Properties predicted by machine learning for real and hypothetical materials:

When Mo2C on top of β-Ga2O3 (001) is calculated with ML-r2SCAN with HSE06 band edges (remark: this method failed a lab check), the n-type Schottky barrier is 0.4 eV.
When YRh2 on top of CdZnTe2 (001) is calculated with ML-r2SCAN with HSE06 band edges (remark: this method failed a lab check), the n-type Schottky barrier is 0.4 eV.
When RhAs on top of GaN (0001) is calculated with ML-r2SCAN with HSE06 band edges (remark: this method failed a lab check), the n-type Schottky barrier is 0.9 eV.
We ran ML-r2SCAN with HSE06 band edges on IrTe2 on top of Ge (100) (remark: this method failed a lab check) and found that its n-type Schottky barrier is 0.6 eV.
When MgIn on AlN(0001) is calculated with ML-r2SCAN with HSE06 band edges (remark: this method failed a lab check), the n-type Schottky barrier is 2.5 eV.
We ran ML-r2SCAN with HSE06 band edges on Y2C on top of Ge (110) (remark: this method failed a lab check) and found that its n-type Schottky barrier is 0.5 eV.
When Y3Au2 on ZnO(0001) is calculated with ML-r2SCAN with HSE06 band edges (remark: this method failed a lab check), the n-type Schottky barrier is -0.3 eV.
We ran ML-r2SCAN with HSE06 band edges on LaIr2 on top of InAlAs2 (001) (remark: this method failed a lab check) and found that its n-type Schottky barrier is 0.3 eV.
We ran ML-r2SCAN with HSE06 band edges on NbSn2 on top of InGaP2 (001) (remark: this method failed a lab check) and found that its n-type Schottky barrier is 0.9 eV.
When W2B on top of BP (001) is calculated with ML-r2SCAN with HSE06 band edges (remark: this method failed a lab check), the n-type Schottky barrier is 1.2 eV.
When Er5Si3 on Si(110) is calculated with ML-r2SCAN with HSE06 band edges (remark: this method failed a lab check; 4f levels left out), the n-type Schottky barrier is 0.4 eV.
We ran ML-r2SCAN with HSE06 band edges on VRh3 on top of β-Ga2O3 (001) (remark: this method failed a lab check) and found that its n-type Schottky barrier is 0.5 eV.
When YTe on SiGe(001) is calculated with ML-r2SCAN with HSE06 band edges (remark: this method failed a lab check), the n-type Schottky barrier is 0.5 eV.
When TaSn2 on Si(110), with segregated Ti is calculated with ML-r2SCAN with HSE06 band edges (remark: this method failed a lab check), the n-type Schottky barrier is 0.4 eV.
We ran ML-r2SCAN with HSE06 band edges on ScPd2Ga on top of CdZnTe2 (001) (remark: this method failed a lab check) and found that its n-type Schottky barrier is 0.5 eV.
When LaRh2 on top of Si (110), with segregated P is calculated with ML-r2SCAN with HSE06 band edges (remark: this method failed a lab check), the n-type Schottky barrier is 0.5 eV.